A fitted model's guesses for materials that may not exist (not first-principles results):

We ran ML-r2SCAN on BInMgS₄ (space group I-4, No. 82) and found that its energy difference between the first and second conduction bands is 0.65 eV.

When Al₂CuLa₂NdO₉ (space group C2/c, No. 15) is calculated with ML-r2SCAN, the energy difference between the first and second conduction bands is 0.11 eV.

When B₁₃H₉N₃O₂ (space group P4₁22, No. 91) is calculated with ML-r²SCAN+rVV10, the energy difference between the first and second conduction bands is 0.02 eV.

We ran ML-r2SCAN on SrCd2HgS4 (space group Pna21) and found that its energy difference between the first and second conduction bands is 0.70 eV.

When B₄H₁₆NaY (space group Cmcm, No. 63) is calculated with ML-r2SCAN, the energy difference between the first and second conduction bands is 0.00 eV.

We ran ML-r2SCAN on CsRhF4 (space group C2/c) and found that its energy difference between the first and second conduction bands is 0.05 eV.

We ran ML-r2SCAN on Al₂Ba₂O₇Si (space group P2₁, No. 4) and found that its energy difference between the first and second conduction bands is 1.19 eV.

When CoSi2Se4 (space group P1) is calculated with ML-r2SCAN, the energy difference between the first and second conduction bands is 0.31 eV.

When Ba₃P₄Sc₂ (space group Pnnm, No. 58) is calculated with ML-r2SCAN, the energy difference between the first and second conduction bands is 0.03 eV.

When F₆NbSn (space group I4/m, No. 87) is calculated with ML-r²SCAN+rVV10, the energy difference between the first and second conduction bands is 0.13 eV.

We ran ML-r²SCAN+rVV10 on Al₆Cl₃Cu₆Ga₃Te₂₂ (space group Cmmm, No. 65) and found that its energy difference between the first and second conduction bands is 0.04 eV.

When K₄Li₃O₁₂Pa₃Rb₂ (space group Cm, No. 8) is calculated with ML-r2SCAN, the energy difference between the first and second conduction bands is 0.11 eV.

When Cl₈Hg₃KRb (space group Cmm2, No. 35) is calculated with ML-r²SCAN+rVV10, the energy difference between the first and second conduction bands is 0.90 eV.

We ran ML-r2SCAN on NaAu2F7 (space group C2/c) and found that its energy difference between the first and second conduction bands is 0.02 eV.

We ran ML-r²SCAN+rVV10 on C₈H₆FNO₄ (space group P-1, No. 2) and found that its energy difference between the first and second conduction bands is 0.08 eV.

We ran ML-r²SCAN+rVV10 on C₈H₁₅F₆O₂P (space group P2₁/m, No. 11) and found that its energy difference between the first and second conduction bands is 0.08 eV.

When C₇H₆N₂Zn₅ (space group P1, No. 1) is calculated with ML-r²SCAN+rVV10, the energy difference between the first and second conduction bands is 0.52 eV.

When CaIrMg₂S₁₀Sb₃Sn (space group P2₁/c, No. 14) is calculated with ML-r²SCAN+rVV10, the energy difference between the first and second conduction bands is 0.04 eV.

We ran ML-r²SCAN+rVV10 on K₂O₂S₂Te (space group P-1, No. 2) and found that its energy difference between the first and second conduction bands is 0.50 eV.

We ran ML-r²SCAN+rVV10 on B₂Ba₃Rb₆Te₉ (space group C2, No. 5) and found that its energy difference between the first and second conduction bands is 0.13 eV.

When ordered BaTe₀.₅S₀.₅ (space group R-3m, No. 166) is calculated with ML-r²SCAN+rVV10, the energy difference between the first and second conduction bands is 2.26 eV.

We ran ML-r²SCAN+rVV10 on C12H17Cl3O3 (space group Pnma) and found that its energy difference between the first and second conduction bands is 0.00 eV.

We ran ML-r2SCAN on BaCdMgSe₃ (space group Cmcm, No. 63) and found that its energy difference between the first and second conduction bands is 0.42 eV.

When Ba5Ca8TeP4Se6 (space group I-42d) is calculated with ML-r2SCAN, the energy difference between the first and second conduction bands is 0.05 eV.